Machine-learning estimates, not calculations

When Cr(110) on Ti-ended Ti5Si3(10−11) (Mn5Si3 structure) is calculated with ML-estimated r2SCAN+rVV10 (remark: this method has passed no lab check, and failed one on pairs that react), the work of separation W_sep is 3.65 J/m2.